A fitted model's guesses for possibly hypothetical materials (not simulated directly):

ML-r²SCAN+U gives Au2BaO4 in I41/amd (at a temperature of 300 K) a median heat-carrier lifetime of 15 ps.
ML-r2SCAN gives AsAuCa2 in P21/m (at a temperature of 300 K) a median heat-carrier lifetime of 11 ps.
ML-r2SCAN gives LiAlGe2P4 in P2/c (at 300 K) a median heat-carrier lifetime of 42 ps.
ML-r2SCAN gives LiNdO4Ti in Pbcn (at a temperature of 300 K) a median heat-carrier lifetime of 7 ps.
ML-r2SCAN predicts that AgAsGa2Se2 in I-4m2 (at a temperature of 300 K) has a median heat-carrier lifetime of 5 ps.
ML-r2SCAN gives BBaF5 in P212121 (at a temperature of 300 K) a median heat-carrier lifetime of 2.8 ps.
ML-r²SCAN+U gives CdNiGeO4 in C2/c (at 300 K) a median heat-carrier lifetime of 23 ps.
ML-r2SCAN predicts that CdF6Ga in P-1 (at a temperature of 300 K) has a median heat-carrier lifetime of 4.0 ps.